{"compound": "Tl5V10O27F", "space_group": "Pm", "method": "ML-HSE06, on the structure from r2SCAN", "high-frequency dielectric constant (HSE06)": 4.2}
{"compound": "Be2ZnAs6S9O3", "space_group": "C2", "method": "ML-DFT (r2SCAN)", "electronic contribution to the dielectric constant from r2SCAN": 5.8}
{"compound": "Sr2PaP3", "space_group": "C2/m", "method": "ML-DFT (r2SCAN)", "ε_inf": 10}
{"compound": "Cs3Ba5Ce3UAl3S18", "space_group": "P2/c", "method": "ML-hybrid DFT (HSE06)", "ε_inf": 4.4}
{"compound": "Li5CoF8", "space_group": "Cmmm", "method": "ML-r2SCAN+U and HSE06", "ε_inf": 2.1}
{"compound": "BeCr7Co7Ni8O31", "space_group": "P-1", "method": "ML-r2SCAN+U and HSE06", "ε_inf": 5.4}
{"compound": "Sr3IO6", "space_group": "R-3", "method": "ML-PBEsol+U, on the structure from r2SCAN+U", "ε_inf": 3.8}
{"compound": "NaCr2RhO8", "space_group": "C2/m", "method": "ML-hybrid DFT (HSE06)", "ε_inf": 4.7}
{"compound": "Co(SN4)2", "space_group": "C2/m", "method": "ML-r2SCAN+U+rVV10 and HSE06", "ε_inf": 4.2}
{"compound": "MgHfSe3", "space_group": "P-31m", "method": "ML-hybrid DFT (HSE06)", "ε_inf": 7.7}
{"compound": "RbTlSe5", "space_group": "Cm", "method": "ML-DFT (r2SCAN)", "electronic contribution to the dielectric constant from r2SCAN": 8}
{"compound": "MnC6O6N2H6Se2F6", "space_group": "P-1", "method": "ML-r2SCAN+U+rVV10 and HSE06", "ε_inf": 2.5}
{"compound": "CuMnGaSe3", "space_group": "Pccm", "method": "ML-hybrid DFT (HSE06)", "ε_inf": 6.7}
{"compound": "Li2BaSnS4", "space_group": "I-42m", "method": "ML-DFT (r2SCAN)", "electronic contribution to the dielectric constant from r2SCAN": 4.6}
{"compound": "BaGaScS4", "space_group": "P4/nbm", "method": "ML-r2SCAN and r2SCAN+rVV10", "ε_inf": 5.4}
{"compound": "CaAlSi5O2N7", "space_group": "P1", "method": "ML-hybrid DFT (HSE06)", "ε_inf": 3.6}